Wherever a method is named below, the value is a machine-learned estimate of what it would give, not a calculation or measurement. Some random noise has been added.

If estimated r2SCAN meta-GGA is used for antimony on a host lattice site at the Si (100) face beneath a layer of CaBi2 (relaxed from COD 7226121) (remark: an idealized interface), the resulting segregation energy (final minus initial energy as the dopant leaves the semiconductor interior for the best interface site) is -2.1 eV.
Applied to the C_O–Mg_Sn pair in rutile tin(IV) oxide, estimated HSE06 hybrid DFT gives the binding energy (positive if they attract) (between neutral defects) as about 2.7 eV.
[estimated r2SCAN meta-GGA] The relaxed work of separation (impurity left on the energetically preferred surface) for the interface between La (001) and anti-CdI2-structured Nb2C (01-11) containing 1.2e15 atoms/cm² of magnesium (remark: not checked against measurements) is about 1.5 J/m^2.
In estimated r2SCAN meta-GGA, the interfacial segregation energy (energy at the preferred interface site, taking the semiconductor interior as zero) associated with an interstitial vanadium atom at the boundary between SiGe (100) and a film of Tm (remark: an idealized interface) is -2.0 eV.
Going by estimated HSE06 hybrid DFT, the trap binding energy (last interstitial only, all species neutral, positive if trapped) for the O_i defect bound to a dopant-vacancy complex of composition Te3V in diamond-cubic Ge (Fd-3m) should be about 0.8 eV.
According to estimated r2SCAN+rVV10, the work of separation (relaxed, with the impurity staying on whichever surface gives the lower energy) for the Mo (110)/ZrO2 (210) (polar orthorhombic hafnia type) stack with 2.6e14 atoms/cm² of chromium between the layers (remark: this method failed a lab check: a work of adhesion's change between two substrates) equals about 2.2 J/m^2.
For the dopant segregation energy (best interface site relative to the semiconductor interior, negative if the interface is preferred) for carbon substituting for Si at an interface site in the Rh2Sb/Si (110) stack (remark: an idealized interface), the estimated r2SCAN meta-GGA value is about -0.3 eV.
If estimated HSE06 hybrid DFT is used for the (S(Se)–Crᵢ) defect complex in 2H-tungsten diselenide, the resulting E_b (> 0 is attractive) for neutral pair from neutral constituents is -0.2 eV.
The estimated HSE06 hybrid DFT value of the binding energy (positive if they attract) (between neutral defects) for the Cr interstitial paired with a Mo-for-Zn substitution in wurtzite ZnO is about 2.07 eV.
The interfacial work of separation for the Os (0001)/delafossite-structured PdCoO2 (01-12) boundary decorated with chlorine at 0.42 monolayer coverage (remark: not checked against measurements), according to estimated r2SCAN meta-GGA, is 0.23 J/m^2.
The entry for an interstitial ruthenium atom at an interface site in the Nb3Pt/Si (110) stack (remark: an idealized interface) records the estimated r2SCAN meta-GGA energy of segregation (dopant at the optimal interface site minus dopant in the semiconductor) as -2.24 eV.
The pair binding energy obtained with estimated HSE06 hybrid DFT for the nearest-neighbour pair of antimony occupying one W site and a vacancy on the W sublattice in 1L-WS2 (remark: all defects neutral) is about 0.8 eV.
We report the estimated r2SCAN meta-GGA bulk-to-interface transfer energy (dopant energy at the best interface site minus that in the semiconductor) for the Ru_i defect placed at the PdGe (MnP type)-on-Ge (100) interface (remark: an idealized interface) as -2.38 eV.
